Surrogate-model predictions

the orthorhombic LaInO3(001)/orthorhombic SrHfO3(001) interface was studied in estimated r²SCAN+rVV10, where its work of interfacial separation equals 3.09 J m⁻².
Within estimated r²SCAN+rVV10, the orthorhombic Nb3B4(001)/rhombohedral AgInO2(01-12) interface (remark: this method failed a lab check: work of separation) is found to have a work of interfacial separation of 2.53 J m⁻².
the cubic V3Si(110)/cubic MgAu(110) interface was studied in estimated r²SCAN+rVV10, where its work of interfacial separation equals 2.89 J m⁻².
Within estimated r²SCAN+rVV10, Ti(0001) on a B-terminated YB2(0001) substrate (remark: this method has passed no lab check, and failed one on pairs that react) is found to have a work of separation (WoS) of 6.97 J m⁻².
Within estimated r²SCAN+rVV10, R3m KNO3(11-20) on P-3m1 CaMg2As2(10-11) is found to have a work of interfacial separation of 0.49 J m⁻².
Within estimated r²SCAN+rVV10, the bcc Mo(110)/orthorhombic Ag3Sn(100) interface is found to have a work of interfacial separation of 3.21 J m⁻².
Within estimated r²SCAN+rVV10, F-43m InP(110) on P-43m Cu3TaSe4(110) is found to have a work of interfacial separation of 0.82 J m⁻².
Pnma NiSi(001) on P63/mmc MnBi(10-10) was studied in estimated r²SCAN+rVV10, where its work of interfacial separation equals 1.73 J m⁻².